Rough figures, taken from calculations and perturbed at random

Crystal  Case  Theory  Result
zinc monoxide  S_O–Na_Zn center  approximate hybrid DFT (HSE06)  (3+/+) CTL above the VBM 1.01 eV
baddeleyite-type hafnium(IV) oxide  Cuᵢ–Y_Hf center  approximate hybrid DFT (HSE06)  (2+/+) CTL above the VBM 0.72 eV